Estimates for ideal, clean interfaces

compound	theory	remark	result
Pm-3m PdCu3(100) on I-4 ZnAl2Te4(100)	ML-estimated r2SCAN+rVV10	this method failed a lab check: work of separation	work of separation (WoS) 1.11 J/m²
Ti2GaN (10-10) (P6_3/mmc) with an AuSn (10-11) (P6_3/mmc) overlayer	ML-estimated r2SCAN+rVV10	-	work of separation (WoS) 1.59 J/m²
P63/mmc Nd(0001) on P63mc ZnO(0001)A	ML-estimated r2SCAN+rVV10	this method failed a lab check: work of separation	work of separation (WoS) 3.6 J/m²
Co (10-10) (P6_3/mmc) with a Nb5Si3 (100) (I4/mcm) overlayer	ML-estimated r2SCAN+rVV10	-	work of separation (WoS) 3.92 J/m²
Cu2ZnSnSe4 (100) (I-4) with a TiAl (101) (P4/mmm) overlayer	ML-estimated r2SCAN+rVV10	this method failed a lab check: work of separation	work of separation (WoS) 2.12 J/m²
corundum-structured In2O3 (0001)–Au (001) interface	ML-estimated r2SCAN+rVV10	this method failed a lab check: a work of adhesion's change between two substrates	interfacial cleavage energy 1.13 J/m²
P63/mmc Ti2AlN(0001) on Pm-3m HoRh(110)	ML-estimated r2SCAN+rVV10	-	work of separation (WoS) 3.67 J/m²
Cu2HgSiTe4 (103) (I-42m) with a TiSi2 (111) (Fddd) overlayer	ML-estimated r2SCAN+rVV10	this method failed a lab check: work of separation	work of separation (WoS) 1.19 J/m²
MgTiO3 (0001) (R-3) with a GaSb (111)B (F-43m) overlayer	ML-estimated r2SCAN+rVV10	-	work of separation (WoS) 1.01 J/m²
Pd3P2S8 (0001) (P-3m1) with a Sr2PdO3 (001) (Immm) overlayer	ML-estimated r2SCAN+rVV10	-	work of separation (WoS) 0.3 J/m²
B2O3 (01-11) (P3_121) with a Ca4P2O (001) (I4/mmm) overlayer	ML-estimated r2SCAN+rVV10	-	work of separation (WoS) 0.81 J/m²
RbLaSe2 (0001) (R-3m) with a KDyS2 (10-14) (R-3m) overlayer	ML-estimated r2SCAN+rVV10	-	work of separation (WoS) 0.3 J/m²
ZnCr2O4 (110) (Fd-3m) with a Tm2O3 (110) (Ia-3) overlayer	ML-estimated r2SCAN+rVV10	-	work of separation (WoS) 1.79 J/m²
Fm-3m Cu(111) on C2/m In2Si2O7(110)	ML-estimated r2SCAN+rVV10	this method failed a lab check: work of separation	work of separation (WoS) 1.29 J/m²
Pm-3m SrMg(100) on Pnma PrScO3(100)	ML-estimated r2SCAN+rVV10	this method failed a lab check: work of separation	work of separation (WoS) 1.18 J/m²
Pm-3m TbHg(110) on P4132 Nb3Al2C(110)	ML-estimated r2SCAN+rVV10	-	work of separation (WoS) 2.79 J/m²